Compound; Space group; Theory; Remark; κ_L,min [W/m-K]
monoclinic Sc3Te2As2; C2/m; ML-r²SCAN+rVV10; probably metallic, and in good metals electrons carry most of the heat; 0.641
tetragonal Ba2Cu7Ag8Pd6; P42/mmc; ML-r²SCAN; probably metallic, and in good metals electrons carry most of the heat; 0.644
orthorhombic Y3CrC7; Cmcm; ML-r²SCAN; probably metallic, and in good metals electrons carry most of the heat; 1.64
monoclinic Cs6Zr3Ge5O19; P21/c; ML-r²SCAN; -; 0.782
Be5O2N2; P63/mmc; ML-r²SCAN; -; 3.10
triclinic AuOSe; P-1; ML-r²SCAN+rVV10; -; 0.404
tetragonal NiIr; P4/mmm; ML-r²SCAN; probably metallic, and in good metals electrons carry most of the heat; 1.16
hexagonal In29Ga5Pd9Pt21; P63/mmc; ML-r²SCAN; probably metallic, and in good metals electrons carry most of the heat; 0.581
tetragonal CaSiFeGe2; I-4m2; ML-r²SCAN; probably metallic, and in good metals electrons carry most of the heat; 0.92
monoclinic BaMg2V2O8; Pm; ML-r²SCAN; -; 1.21
orthorhombic Nd6Th9Os5C15; Cmcm; ML-r²SCAN; probably metallic, and in good metals electrons carry most of the heat; 0.750
tetragonal MnTiTe2; I41/amd; ML-r²SCAN+rVV10; probably metallic, and in good metals electrons carry most of the heat; 0.563